# Approximate values from a learned model for materials that may not exist

SrFe₈Al₄(100) surface in #139
functional: an ML model of the study of adsorption in HSE06 (starting from r2SCAN's structures)
adsorption energy of H by HSE06: -0.83 eV

HfNi15Sb4 in P4/mmm, (101) surface
functional: ML-RPBE
adsorption energy of O by RPBE: -0.65 eV

Ba₂SnO₄(110) surface in #14
functional: an ML model of the study of adsorption in HSE06 (starting from r2SCAN+rVV10's structures)
adsorption energy of H by HSE06: -0.30 eV

Tb₇Se₁₀(110) surface in #82
functional: ML-RPBE
adsorption energy of H by RPBE: -0.51 eV

Pd₆InAu₅(001) surface in #59
functional: an ML model of the study of adsorption in HSE06+D4 (starting from r2SCAN+rVV10's structures)
adsorption energy of O by HSE06+D4: 2.26 eV

Ga3Co in Pnma, (010) surface
functional: ML-RPBE
adsorption energy of C by RPBE: 3.24 eV

Ti₂GaGeC(001) surface in #62
functional: ML-RPBE
adsorption energy of CO by RPBE: -0.78 eV

Sc2Mo3O12 in Pbcn, (100) surface
functional: ML-DFT-r2SCAN
adsorption energy of H by r2SCAN: 0.70 eV

YbAlGa(101) surface in #62
functional: an ML model of the study of adsorption in HSE06 (starting from r2SCAN's structures)
adsorption energy of N by HSE06: -1.08 eV

CIrO₄(010) surface in #65
functional: ML-RPBE
adsorption energy of O by RPBE: 2.91 eV

YGaO₃(211) surface in #12
functional: an ML model of the study of adsorption in HSE06+D4 (starting from r2SCAN's structures)
adsorption energy of F by HSE06+D4: 0.54 eV

Fe₂ZrSn(110) surface in #225
functional: ML-RPBE
adsorption energy of CO by RPBE: -2.08 eV